Neural-network predictions for real and hypothetical materials (not first-principles results).

We ran ML-r2SCAN on Ca₃MgO₄ (R3̄) and found that its ΔEf is -3.07 eV atom⁻¹. When Zr(0001) on a CaF₂(110) substrate is calculated with ML-r2SCAN+rVV10 (remark: this method failed a lab check), the interfacial work of separation is 0.92 J/m^2.